Learned estimates of DFT results for known or invented materials.

IrOsRe8 (P4/mmm) / ML-r2SCAN / predicted E_g: 0.00 eV
As(01-12)–monolayer α-In2Se3 (tetrahedral In down) interface / ML-r2SCAN+rVV10 / unrelaxed separation energy per unit area: 0.28 J m-2
GaDy4S2 (Cmcm) / ML-r2SCAN / ρ(300 K): 97 uOhm cm
V2Ta2GaTe8 (Imm2) / ML-r2SCAN / modulus of rigidity: 31.6 GPa
Zn2CuBaO4 (P6_3/mmc) / ML-r2SCAN / predicted E_g: 0.04 eV
MnP4 (Cc), N on P's site / ML-r2SCAN with HSE06 band edges (remark: further charges may be stable) / (0/-1) CTL above the VBM: 1.29 eV
amorphous Na0.85Mg0.15O0.575 / ML-r2SCAN (remark: a learned potential made the glass) / static relative permittivity ε_r: 9.0
AuCsO2 (P2_1/c), antisite Cs on the Au sublattice / ML-HSE06 (remark: further charges may be stable) / (0/-1) CTL above the VBM: 1.34 eV
BaHf2Zn3S8 (C2) / ML-HSE06, on the structure from r2SCAN+rVV10 / optical dielectric constant ε_∞ calculated with HSE06: 5.82
Sm contact on Cd2SeTe(001) / ML-r2SCAN / interface energy E_int: -2.89 J m-2
Re3V/amorphous HfO2 stack / ML-r2SCAN (remark: a learned potential made the glass; this method failed a lab check) / Φ_m,eff: 3.99 eV
AlZnY3S7 (P6_3), (11-20)-oriented surface, from the bulk band edges / ML-r2SCAN / ionization potential (IP): 4.88 eV
amorphous Ti0.69Nb0.19Ta0.12O2.155 / ML-r2SCAN with HSE06's shift (remark: a learned potential made the glass; this method failed a lab check) / predicted Tauc band gap: 4.07 eV
Zr13N2 (Pca2_1) / ML-r2SCAN / modulus of rigidity: 53 GPa
Ni3Al5 (R-3m), (10-14) surface / ML-r2SCAN / work function: 4.31 eV
Mn2InUO6 (P21/m) / ML-r2SCAN+U, with HSE06's ε∞ / total (electronic + ionic) dielectric constant: 21.7